# A fitted model's guesses for materials that may not exist

| Compound | Space group | Theory | Visible light transmittance of a 10 nm film [%] |
|---|---|---|---|
| tetragonal BiScNbO6 (bismuth scandium niobium oxide) | P4_2nm, tetragonal | ML-DFT-r2SCAN | 64.8 |
| BaSrMg4 | P21/m | ML-DFT-r2SCAN | 39.0 |
| cubic Hf4Al9Si5P12N8 | Pm-3m, cubic | ML-DFT-r2SCAN | 57.5 |
| orthorhombic intermetallic BaLaRh2In4 | Amm2, orthorhombic | ML-DFT-r2SCAN | 26.0 |